Estimates for ideal, clean interfaces

With ML-estimated r²SCAN+rVV10, we obtain for I4/mmm In(101) on P21/c MoO2(10-1) a work of separation of 0.86 J/m².

Calculations on Fm-3m Ca(111) on P63/mmc BN(0001) with ML-estimated r²SCAN+rVV10 (remark: this method failed a lab check: work of separation) yield a work of separation of 0.22 J/m².